Estimates, from a fitted model

Each compound, then its ML-estimated band gap energy [eV]
TlTi2Cl8 is 2.8
CuGaLa3S7 is 2.5
ZrPO4F is 6.0
Ga0.71In0.29As0.63Sb0.37 is 0.63
SnB2 is 1.2
Ga5Zn4RbTe12 is 1.6
Ti3Rb24SbAs13 is 0.79
Bi3NaS5 is 0.9
Pb0.3Ag0.7Se is 0.48
InSnAsS0.7Se0.3 is 0.77
Y2SmBrO4 is 5.0
Hg3AsS4I0.05Br0.95 is 2.4
Ba2TePSe5 is 1.8
VSBr is 1.4
RbScS2O6 (Pnma, no. 62) is 5.6
TlY3BaS6 is 2.4